Compound	Theory	Remark	Result
glassy Si₃₀.₆B₁₀.₈O₂₁.₁N₃₇.₅	ML-r²SCAN with HSE06's shift	a learned potential made the glass; this method failed a lab check	estimated Tauc-plot optical bandgap 4.8 eV
AgGaS₂(110) covered by PrNbO₄(221̄)	ML-r²SCAN+rVV10 with HSE06 band edges	4f levels left out	valence band offset of PrNbO₄ with respect to AgGaS₂ -2.2 eV